Machine-learning estimates, not calculations

Crystal	Case	Theory	Remark	Result
β-Ga₂O₃	N at the O position neighboring Al at the Ga position	estimated hybrid DFT (HSE06)	shallow levels aren't counted	donor level (+/0) above E_v 1.67 eV
low quartz (O₂Si)	interstitial vanadium neighboring Li at the Si position	ML-estimated hybrid DFT (HSE06)	shallow levels aren't counted	acceptor level (0/−) above E_v 3.78 eV